Crystal, Space group, System, Theory, Result
Fe6Hf4Ni45W5, No. 123, (110) surface plane, ML-r2SCAN, surface energy σ 2.61 J/m²
BCo3CuLu, No. 191, -, ML-r2SCAN, unscreened plasma frequency 3.01 eV
Co3GeSi2, P6/mmm, (0001) surface, ML-r2SCAN, E_vac − EF 4.99 eV
As2CuZr, No. 129, -, ML-r2SCAN, heat of formation -0.68 eV per atom